Estimates for ideal, clean interfaces

At the ML-predicted r2SCAN+rVV10 level, α-CdP2(100) covered by hexagonal Ti3Se4(10-10) (remark: this method failed a lab check: work of separation) shows an ideal work of separation of 0.9 J m-2. According to ML-predicted r2SCAN+rVV10, fcc Co(100) covered by hexagonal NiAs(10-10) has an ideal work of separation of 2.8 J m-2. According to ML-predicted r2SCAN+rVV10, P63/mmc Ti2AlC(0001) on F-43m CuBr(111)A (remark: this method failed a lab check: work of separation) has an ideal work of separation of 2.5 J m-2. According to ML-predicted r2SCAN+rVV10, the interface between CuAu(101) and TaSi2(10−11) (remark: this method has passed no lab check, and failed one on pairs that react) has an ideal work of separation of 2.8 J m-2. At the ML-predicted r2SCAN+rVV10 level, Pm-3m Ti3AlN(100) on F-43m BeTe(100) (remark: this method failed a lab check: work of separation) shows an ideal work of separation of 2 J m-2. At the ML-predicted r2SCAN+rVV10 level, orthorhombic Ca2Sn(100) covered by bcc Li(100) (remark: this method failed a lab check: work of separation) shows an ideal work of separation of 1 J m-2. According to ML-predicted r2SCAN+rVV10, SiO2(110) (I-42d) covered by cubic HfN(100) (remark: this method failed a lab check: work of separation) has an ideal work of separation of 1.7 J m-2. According to ML-predicted r2SCAN+rVV10, cubic Li3Sb(111) covered by monoclinic Te2O5(001) has an ideal work of separation of 1.3 J m-2. According to ML-predicted r2SCAN+rVV10, cubic ZnSe2(100) covered by cubic MnO(100) has an ideal work of separation of 0.7 J m-2. According to ML-predicted r2SCAN+rVV10, cubic NaF(100) covered by cubic PtSn2(111) (remark: this method failed a lab check: work of separation) has an ideal work of separation of 0.3 J m-2. At the ML-predicted r2SCAN+rVV10 level, cubic MgTe2(100) covered by ferroelectric orthorhombic ZrO2(100) shows an ideal work of separation of 0.6 J m-2. According to ML-predicted r2SCAN+rVV10, TiSi2(021) (Cmcm) covered by cubic La(110) has an ideal work of separation of 2.8 J m-2. According to ML-predicted r2SCAN+rVV10, cubic Ge(110) covered by marcasite-type NiSb2(110) (remark: this method failed a lab check: work of separation) has an ideal work of separation of 1.7 J m-2. At the ML-predicted r2SCAN+rVV10 level, orthorhombic Rb2S3(010) covered by hexagonal ZnO(11-20) shows an ideal work of separation of 0.8 J m-2. At the ML-predicted r2SCAN+rVV10 level, anti-ThCr2Si2-type Gd2BiO2(103) covered by fluorite-type NiSi2(110) shows an ideal work of separation of 1.3 J m-2. According to ML-predicted r2SCAN+rVV10, rhombohedral ZrCl2(0001) covered by cubic MgAg(110) (remark: this method failed a lab check: work of separation) has an ideal work of separation of 0.2 J m-2. According to ML-predicted r2SCAN+rVV10, cubic MgSe(100) covered by orthorhombic PtGe(001) (remark: this method failed a lab check: work of separation) has an ideal work of separation of 0.6 J m-2. At the ML-predicted r2SCAN+rVV10 level, tetragonal FePt(101) covered by orthorhombic Ir3Si4(100) shows an ideal work of separation of 3.2 J m-2. At the ML-predicted r2SCAN+rVV10 level, P63/m Nb3Se4(10-10) on P-3m1 La2O3(0001) (remark: this method failed a lab check: work of separation) shows an ideal work of separation of 1.2 J m-2. According to ML-predicted r2SCAN+rVV10, orthorhombic Mo2C(010) covered by tetragonal MnIr(112) has an ideal work of separation of 4.3 J m-2. According to ML-predicted r2SCAN+rVV10, monoclinic InTaO4(110) covered by cubic Cu3Au(100) (remark: this method failed a lab check: work of separation) has an ideal work of separation of 1.6 J m-2. At the ML-predicted r2SCAN+rVV10 level, orthorhombic BaH2(001) covered by hexagonal Ni3N(0001) (remark: this method failed a lab check: work of separation) shows an ideal work of separation of 1.7 J m-2. At the ML-predicted r2SCAN+rVV10 level, orthorhombic Mo2C(010) covered by antiperovskite Ti3InN(110) shows an ideal work of separation of 4.9 J m-2. According to ML-predicted r2SCAN+rVV10, hexagonal Pt2Si3(0001) covered by B2 VTc(110) has an ideal work of separation of 4 J m-2.